Estimated by a model fitted to DFT

Formula & Space group & System & Functional & Result \\
\hline
α-Al2O3 & - & nearest-neighbor pair of interstitial F and a Zr_Al substitution & ML-estimated HSE06 & binding energy (positive if they attract) (between neutral defects) 5.47 eV \\
α-quartz SiO2 & - & N on O's site next to interstitial Cu & ML-HSE06 & binding energy associated with N_O(0) + Cu_i(+2) → N_O–Cu_i(+2) 0.68 eV \\
zinc-blende GaP & F-43m & Sn on Ga's site next to interstitial Co & estimated HSE06 & binding energy (attraction positive) for Sn_Ga(+1) + Co_i(0) → Sn_Ga–Co_i(+1) 0 eV \\
bulk 2H-MoS2 & - & complex of Al replacing a Mo atom and C in place of one S atom & ML-predicted HSE06 & binding energy (positive if they attract) (Fermi level at the conduction band's bottom) -0.65 eV \\
zinc-blende AlAs & F-43m & Re_Al-Mn_i complex & ML-predicted HSE06 & neutral-state association energy 0.81 eV \\
4H-SiC & P63mc & one P atom in place of a host Si atom with Ti substituting for C as its nearest neighbour & surrogate HSE06 & binding energy evaluated at the conduction band's bottom 1.5 eV \\
m-ZrO2 & - & first-neighbour pair formed by substitutional In on the Zr site and the K interstitial & surrogate HSE06 & fixed-charge binding energy (q = -2) 0.43 eV \\
zinc-blende SiGe & F-43m & yttrium at a silicon site paired with a copper interstitial, an ordered alloy & ML-predicted HSE06 & fixed-charge binding energy (q = +1) 0.5 eV \\
rutile SnO2 & P42/mnm & nearest-neighbour pair of a single N atom replacing O and one N atom in place of a host O atom & estimated HSE06 & binding energy of the complex formed via N_O(-1) + N_O(0) → N_O–N_O(-1) 0.2 eV \\
wurtzite GaN & - & Ni interstitial beside Sc at a Ga site & ML-predicted HSE06 & complex binding energy with E_F at the conduction band's bottom 0.27 eV \\
h-BN & P63/mmc & complex of oxygen at a nitrogen site and zirconium replacing a boron atom & ML-predicted HSE06 & binding energy (positive if they attract) (O_N(-1) + Zr_B(-1) → O_N–Zr_B(-2)) 2.92 eV \\
wurtzite BeO & P63mc & Zr on Be's site next to interstitial N & estimated HSE06 & neutral-state association energy 4.66 eV \\
zinc-blende GaAs & F-43m & 1NN complex of a single N interstitial with Nb substituting for Ga & ML-predicted HSE06 & energy gain upon Nb_Ga(+1) + N_i(0) → Nb_Ga–N_i(+1) 1.14 eV \\
HfO2 & Pca21 & Re_Hf substitution paired with a vacant hafnium site & ML-estimated HSE06 & pair binding energy at total charge -4 0.28 eV \\
zinc-blende InP & F-43m & nitrogen substituting for phosphorus next to a Re_In substitution & ML-predicted HSE06 & binding energy (attraction positive) for N_P(0) + Re_In(+2) → N_P–Re_In(+2) -0.02 eV \\
rhombohedral perovskite LaAlO3 & - & nearest-neighbor pair of a Li_La substitution and substitutional germanium on the aluminum sublattice & estimated HSE06 & pair binding energy at total charge 0 0.27 eV \\